orthorhombic AlGaN₂(110) [wurtzite (10-10)] covered by CaF2-type NiSi₂(110), fit 2 by ML-r²SCAN+rVV10 with HSE06 band edges (remark: this method failed a lab check) => n-type Schottky barrier height 1.51 eV